Sr₂Pd₃In₄Al (I4/mmm); ML-r2SCAN meta-GGA; plasma frequency 5.03 eV
Y₃Pt₄Al₄ (Immm); ML-r2SCAN meta-GGA; plasma frequency 3.88 eV
Sr2Au6Al (Fm-3m); ML-r2SCAN meta-GGA; plasma frequency 5.81 eV
Cr₇Co₂Sb₂ (C2/m); ML-r2SCAN meta-GGA; plasma frequency 1.64 eV
Ca₂Mg₃Pd₂Pt (P4̄2₁m); ML-r2SCAN meta-GGA; plasma frequency 4.57 eV
Lu₂ScZn₈In₄ (P3̄1m); ML-r2SCAN meta-GGA; plasma frequency 4.41 eV
Ca₃La₃Mg₁₄Al₄ (R3̄m); ML-r2SCAN meta-GGA; plasma frequency 2.75 eV
La₂PdPt (P2₁/m); ML-r2SCAN meta-GGA; plasma frequency 4.60 eV
Y₃Ca₄Au₄ (Immm); ML-r2SCAN meta-GGA; plasma frequency 2.62 eV
Cd₄Ti₅N₄ (P3̄m1); ML-r2SCAN meta-GGA; plasma frequency 3.81 eV
Ta3Si (P42/n); ML-r2SCAN meta-GGA; plasma frequency 1.74 eV
Hf₄ThIn₃ (I4/mmm); ML-r2SCAN meta-GGA; plasma frequency 3.08 eV
ordered ZrCoGa₁.₅Al₃.₅ (I4mm); ML-r2SCAN meta-GGA; plasma frequency 2.86 eV
La8RhPt5 (I-4); ML-r2SCAN meta-GGA; plasma frequency 2.02 eV
Pt₃InC (R3̄m); ML-r2SCAN meta-GGA; plasma frequency 3.90 eV
TcNiSi₂ (C2); ML-r2SCAN meta-GGA; plasma frequency 1.84 eV